Surrogate-model predictions for materials that may not exist:

amorphous Ti38B35Al27 oxide by ML-r2SCAN+rVV10 (remark: a learned potential made the glass) → Young's modulus E 96 GPa
tetragonal ordered ZnSe0.5S0.5 (space group P-4m2, tetragonal), Cu on the Zn site (Cu_{Zn}) by ML-r2SCAN with HSE06 band edges (remark: further charges may be stable) → (-/0) acceptor level above the valence band 1.13 eV
monoclinic La4B2N5 (space group C2/m, monoclinic) by ML-r²SCAN → bare plasma frequency ω_pl 2.15 eV
NaAlVF6 (space group P-31c) by ML-r2SCAN+U → formation energy from the elements -3.43 eV/atom
tetragonal KCaP (space group P4/nmm, tetragonal) by an ML model of an optimally tuned hybrid → estimated energy band gap 3.02 eV
monoclinic Sr2ZnO3 (space group C2/c, monoclinic), O vacancy (V_{O}) by ML-DD-RSH-CAM (remark: further charges may be stable) → (0/+) donor level above the valence band 3.61 eV
monoclinic CdAlSiAs3 (space group Cc, monoclinic), temperature: 300 by ML-r2SCAN+rVV10 → isotropic average of the lattice thermal conductivity tensor at 300 K without isotopic disorder (phonon Boltzmann equation, r2SCAN meta-GGA) 10.7 W m⁻¹ K⁻¹
Ga0.375In0.625As/AlSb0.4375As0.5625 heterojunction (substrate: AlSb(001)) by ML-HSE06 + SOC (remark: this method failed a lab check) → ΔE_c (AlAs0.5625Sb0.4375 relative to In0.625Ga0.375As) 0.99 eV
trigonal YCoTeO6 (space group P-31c, trigonal), Co and Te on each other's sites, charge: 0 by ML-r2SCAN+U → site-exchange energy for two neighboring atoms 2.80 eV
glassy Zr54Mo36Ni10 by ML-r²SCAN (remark: a learned potential made the glass; the modulus is about 15% above a fully relaxed glass's) → Young's modulus E 85 GPa
monoclinic Ca2FeWO6 (space group P21/c, monoclinic), Ca and Fe on each other's sites, charge: 0 by ML-r2SCAN+U → site-exchange energy for two neighboring atoms 1.18 eV
tetragonal Au2RuO6 (space group P42/mnm, tetragonal) by ML-r²SCAN → shear elastic modulus 56 GPa
monoclinic TlInGeSe3 (space group P21/m, monoclinic) by ML-r²SCAN (remark: without LO-TO splitting) → top zone-centre optical mode 220 cm⁻¹
(110)-oriented tetragonal VAl3 surface (space group I4/mmm, tetragonal) by ML-r²SCAN → work function 4.09 eV
A15 W, dilute Ge solute by ML-r²SCAN → solution energy relative to the elemental solute 0.83 eV
tetragonal Sc3Zn2Au (space group P4/mmm, tetragonal) by ML-r²SCAN → bare plasma frequency ω_pl 4.19 eV
monoclinic KLiTaVCl12 (space group Cc, monoclinic) by ML-r2SCAN+rVV10 → shear elastic modulus 7.4 GPa
(100)-oriented monoclinic TlAlS2 surface (space group C2/c, monoclinic) by ML-r²SCAN → ionisation energy 5.60 eV
tetragonal AgAlS2 (space group I-42d, tetragonal), S-on-Al antisite defect (S_{Al}) by ML-r2SCAN with HSE06 band edges (remark: further charges may be stable) → (-/0) acceptor level above the valence band 1.40 eV
amorphous Si68La28Ti4 oxide by ML-HSE06 (remark: a learned potential made the glass) → estimated electronic band gap taking tail states into account 5.34 eV
(211)-oriented cubic ordered NiGa0.25Al0.75 surface (space group Im-3m, cubic) by ML-r²SCAN → work function 4.60 eV
Hf8Ga2NiRh (space group C2) by ML-r²SCAN (remark: without LO-TO splitting) → top zone-centre optical mode 228 cm⁻¹
rhombohedral CaLaSbTe (space group R3m, rhombohedral) by ML-r2SCAN+rVV10 → hole effective mass m_p* 0.56 m_e
hexagonal RbCdBr3 (space group P63/mmc, hexagonal) by ML-r2SCAN+rVV10 → bulk modulus 19.9 GPa
SrGd3SbTeO9 (space group P-1) by ML-r²SCAN → formation energy from the elements -2.76 eV/atom
Ga0.1875In0.8125As/Al0.6875In0.3125As heterojunction (substrate: GaAs(001)) by ML-HSE06 + SOC (remark: this method failed a lab check) → ΔE_v (In0.8125Ga0.1875As relative to In0.3125Al0.6875As) 0.50 eV
HfO2-TiO2-SiO2 glass (29 mol% TiO2 and 13 mol% SiO2, balance HfO2) by ML-r²SCAN (remark: a learned potential made the glass) → static relative permittivity 18.2
monoclinic YWN3 (space group P21/m, monoclinic), at 300 K by ML-r²SCAN → k_L (no isotope scattering) 10.6 W m⁻¹ K⁻¹
tetragonal ordered SiTe0.5Se1.5 (space group I-4, tetragonal) by ML-r²SCAN → bulk modulus 17.2 GPa
cubic Ir (space group Fm-3m, cubic), dilute Sb solute by ML-r²SCAN → solution energy relative to the elemental solute 1.31 eV
tetragonal Sr2CoTiO6 (space group P4/mmm, tetragonal), neutral O vacancy (V_{O}), O-rich by ML-r2SCAN+U → formation enthalpy 0.14 eV
P3121 Te(10-10) on P4/mmm NbIr(101) by ML-r2SCAN+rVV10 (remark: this method failed a lab check) → W_sep 2.37 J m-2